Estimated by a model fitted to DFT

Compound, Theory, Remark, Work of separation [J/m²]
P4/nmm HfSiS(001) on I4/mcm Nb5Ge3(110), ML-estimated r²SCAN+rVV10, -, 1.94
Pt₂Ge(112̄1) [P6̄2m]/Ba₃SiO₅(110) [I4/mcm], ML-estimated r²SCAN+rVV10, this method failed a lab check: work of separation, 1.6